Approximate values from a learned model for known or invented materials

Within ML-RPBE, Cs<sub>2</sub>U<sub>3</sub>TaO<sub>12</sub>(001) (C2/m) is found to have a H adsorption energy (RPBE) of -0.4 eV.